Machine-learning estimates, not calculations

At the ML-r2SCAN+rVV10 level, hexagonal ScTe(101̄0) deposited on hexagonal Sr(101̄0) shows a work of separation of 0.83 J/m².
At the ML-r2SCAN+rVV10 level, R-3m MoB2(10-11) on P63mc InN(10-10) (remark: this method failed a lab check: work of separation) shows a work of separation of 2.84 J/m².
At the ML-r2SCAN+rVV10 level, I-42d SiO2(110) on R-3m RbTmO2(10-14) shows a work of separation of 1.62 J/m².
At the ML-r2SCAN+rVV10 level, cubic ZnSe(111)A deposited on orthorhombic La₃TaO₇(110) shows a work of separation of 1.02 J/m².
At the ML-r2SCAN+rVV10 level, orthorhombic V₂C(010) deposited on hexagonal LiPd(0001) shows a work of separation of 3.54 J/m².
According to ML-r2SCAN+rVV10, rhombohedral HgIn(101̄4) deposited on D03 Fe₃Al(100) has a work of separation of 2.24 J/m².
At the ML-r2SCAN+rVV10 level, P6/mmm YCo5(0001) on P6/mmm BaAg5(0001) shows a work of separation of 2.72 J/m².
According to ML-r2SCAN+rVV10, tetragonal BaS₃(001) deposited on tetragonal Ba₂HfS₄(001) has a work of separation of 0.36 J/m².
At the ML-r2SCAN+rVV10 level, orthorhombic CaZrO₃(001) deposited on rhombohedral NaInS₂(101̄4) shows a work of separation of 0.67 J/m².
At the ML-r2SCAN+rVV10 level, Pm-3n W(100) on Pm-3n V3Sb(110) shows a work of separation of 6.51 J/m².
According to ML-r2SCAN+rVV10, anti-ThCr2Si2-type Gd₂BiO₂(101) deposited on orthorhombic Pt₃Ge₂(100) has a work of separation of 1.93 J/m².
At the ML-r2SCAN+rVV10 level, orthorhombic Zr₃AlN(021) deposited on cubic YB₁₂(111) shows a work of separation of 5.85 J/m².
According to ML-r2SCAN+rVV10, B2 HoRh(100) deposited on rhombohedral BaGeF₆(101̄0) (remark: this method failed a lab check: work of separation) has a work of separation of 1.48 J/m².
According to ML-r2SCAN+rVV10, P42/mnm IrO2(100) on Pnma YScO3(100) (remark: this method failed a lab check: work of separation) has a work of separation of 2.95 J/m².
At the ML-r2SCAN+rVV10 level, cubic TiRu(110) deposited on cubic CuI(110) (remark: this method failed a lab check: work of separation) shows a work of separation of 1.62 J/m².
According to ML-r2SCAN+rVV10, Pnma Ca2SiO4(100) on P42/mnm GeO2(101) has a work of separation of 0.55 J/m².